Estimates for ideal, clean interfaces

formula, functional, remark, result
Bi2In4S9 (001) [P21/m] on a La2Hf2O7 (110) [Fd-3m] substrate, surrogate r2SCAN+rVV10, -, interface separation energy 0.89 J m-2
C (100) [Fd-3m] on a CrSBr (001) [Pmmn] substrate, surrogate r2SCAN+rVV10, -, interface separation energy 0.71 J m-2
MoB2 (10-14) [R-3m] on a Mg2Sn (111) [Fm-3m] substrate, surrogate r2SCAN+rVV10, this method failed a lab check: work of separation, interface separation energy 1.55 J m-2
P6/mmm AlB2(10-12) on Pm-3m Mg3NF3(100), surrogate r2SCAN+rVV10, this method failed a lab check: work of separation, interface separation energy 1.56 J m-2
Co3O4 (100) [Fd-3m] on a Ca3Ti2O7 (100) [Cmc21] substrate, surrogate r2SCAN+rVV10, -, interface separation energy 2.23 J m-2
Zr3Ge (100) [P42/n] on a Rb2Se3 (010) [Cmc21] substrate, surrogate r2SCAN+rVV10, this method failed a lab check: work of separation, interface separation energy 2.06 J m-2
Im-3m W(111) on Fm-3m ScSe(100), surrogate r2SCAN+rVV10, -, interface separation energy 2.6 J m-2
Ce (111) on a ZnTiO3 (0001) substrate, surrogate r2SCAN+rVV10, this method failed a lab check: a work of adhesion's change between two substrates, work of interfacial separation per unit area 2.06 J m-2
ThCu2P2 (10-11) [P-3m1] on an As2Te3 (001) [C2/m] substrate, surrogate r2SCAN+rVV10, -, interface separation energy 0.82 J m-2
TiRu (110) [Pm-3m] on a LaLuO3 (111) [Pnma] substrate, surrogate r2SCAN+rVV10, this method failed a lab check: work of separation, interface separation energy 1.85 J m-2
Re(0001) on Al2O3(100) (β-gallia structure), surrogate r2SCAN+rVV10, this method failed a lab check: a work of adhesion's change between two substrates, work of interfacial separation per unit area 0.84 J m-2
Pm-3m Ni3Si(111) on I4/mmm In(101), surrogate r2SCAN+rVV10, -, interface separation energy 2.33 J m-2
Cmcm Ta3N5(001) on R-3m RbErO2(0001), surrogate r2SCAN+rVV10, -, interface separation energy 0.47 J m-2
TiAl (001) [P4/mmm] on a PdSi (011) [Pnma] substrate, surrogate r2SCAN+rVV10, -, interface separation energy 3.68 J m-2
WSi2 (110) [I4/mmm] on a CoSn2 (110) [I4/mcm] substrate, surrogate r2SCAN+rVV10, -, interface separation energy 2.27 J m-2
TaRu (101) [P4/mmm] on a TaB (001) [Cmcm] substrate, surrogate r2SCAN+rVV10, -, interface separation energy 4.9 J m-2
Sb2Te (0001) [P-3m1] on a BiOF (001) [P4/nmm] substrate, surrogate r2SCAN+rVV10, this method failed a lab check: work of separation, interface separation energy 0.28 J m-2
ScF3 (110) [Pm-3m] on a Bi2OS2 (001) [P4/nmm] substrate, surrogate r2SCAN+rVV10, -, interface separation energy 0.32 J m-2
ZnTe (110) [F-43m] on a NaMgF3 (001) [Pnma] substrate, surrogate r2SCAN+rVV10, -, interface separation energy 0.27 J m-2
Ta2Se (001) [P4/nmm] on a Si2CN4 (100) [Aea2] substrate, surrogate r2SCAN+rVV10, this method failed a lab check: work of separation, interface separation energy 0.52 J m-2
Pm-3m LaCd(100) on Fm-3m RbBr(100), surrogate r2SCAN+rVV10, this method failed a lab check: work of separation, interface separation energy 0.35 J m-2
RuAl (100) [Pm-3m] on a MoO3 (100) [Pnma] substrate, surrogate r2SCAN+rVV10, this method failed a lab check: work of separation, interface separation energy 2.05 J m-2
LaMg3 (111) [Fm-3m] on a TaB2 (10-12) [P6/mmm] substrate, surrogate r2SCAN+rVV10, -, interface separation energy 2.85 J m-2
I4/m Nb5Se4(100) on Pm-3m CsCl(110), surrogate r2SCAN+rVV10, this method failed a lab check: work of separation, interface separation energy 0.17 J m-2